{"formula": "Ta2CuSb4", "sg": "P-4m2", "xc": "ML-r2SCAN meta-GGA", "G [GPa]": 56}
{"formula": "amorphous Sb34Zn33In33 oxide", "xc": "ML-r2SCAN with HSE06's shift", "remark": "a learned potential made the glass; this method failed a lab check", "predicted optical gap E_opt from Tauc extrapolation [eV]": 2.3}
{"formula": "glassy In₀.₄₆Ga₀.₃₂Te₀.₂₂", "xc": "ML-r2SCAN with HSE06's shift", "remark": "a learned potential made the glass; this method failed a lab check", "predicted optical gap E_opt from Tauc extrapolation [eV]": 0.4}
{"formula": "monoclinic Ba₂TiO₄", "case": "N on the O site, under the most favorable growth conditions for the defect", "xc": "ML-r2SCAN with HSE06 band edges", "remark": "further charges may be stable", "formation energy for E_F in the middle of the band gap [eV]": 1.6}